Estimated by a model fitted to DFT

formula  system  theory  remark  (1+/0) CTL above the VBM [eV]
diamond cubic silicon  copper–beryllium complex (Cu(i)–Be(i))  estimated DFT-HSE06  shallow levels aren't counted  0.99